Machine-learning estimates, not calculations

According to ML-predicted r2SCAN meta-GGA, Cr migration by the vacancy mechanism in Cu (space group Fm-3m) (fcc, on Cu's site, paired with a vacancy of Cu) has a migration barrier of 0.76 eV. According to ML-predicted r2SCAN meta-GGA, W migration by the interstitial mechanism in SnO2 (space group P42/mnm) (rutile, charge +2) has a migration barrier of 1.38 eV. At the surrogate HSE06 hybrid DFT level, the molybdenum-zinc pair (MoW–ZnW) in tungstenite (WS2) (space group #194) (remark: shallow levels aren't counted) shows a (0/−) acceptor level above the valence band of 0.3 eV. According to ML-estimated HSE06 hybrid DFT, the indium-nickel pair (In_Hf–Ni_i) in monoclinic HfO2 (space group #14) has a pairing energy (neutral defects, positive = bound) of 3.32 eV.